Q: What does ML-HSE06 + spin-orbit coupling give for the indium arsenide–In₀.₃₁₂₅Al₀.₆₈₇₅As heterointerface grown on GaAs₀.₂₅Sb₀.₇₅(110) (remark: this method failed a lab check)?
A: The electron barrier from the first layer into the second is 0.7 eV.